Predictions of a model fitted to DFT for possibly hypothetical materials (not first-principles results).

| Compound | Symmetry | Theory | Interband ε2 (0.75 eV) |
|---|---|---|---|
| Li3NpSn2Se6 | C2/m | ML-r2SCAN | 8.1 |
| La2AuSn | Fm-3m | ML-r2SCAN | 34.6 |
| Y2Cu4AuGa3 | P-4m2 | ML-r2SCAN | 55 |
| Ca12MgZn6 | Im-3 | ML-r2SCAN | 49.5 |
| TiNiAl | Cmcm | ML-r2SCAN | 38.9 |
| MnNi2Pt9 | R3m | ML-r2SCAN | 74 |
| Sr2Rh3GeSi4 | Fmmm | ML-r2SCAN | 49.8 |
| Ca8Ti6Sn4Pd3Au3 | R3m | ML-r2SCAN | 26.6 |
| Zr2CoGa8 | P4/mmm | ML-r2SCAN | 46.5 |
| Zn3Ge8Al3 | Immm | ML-r2SCAN | 29.5 |
| Mg2InB2 | Immm | ML-r2SCAN | 27.9 |
| Sc2VPt2 | I4/mmm | ML-r2SCAN | 40.2 |
| Y4ZrP5 | I4/mmm | ML-r2SCAN | 3.87 |
| La5Y3Ta42V3 | C2/m | ML-r2SCAN | 66 |
| CaLa4Mg8Ga2 | P-6m2 | ML-r2SCAN | 56 |
| Ni2As3S | C2/m | ML-r2SCAN | 32.9 |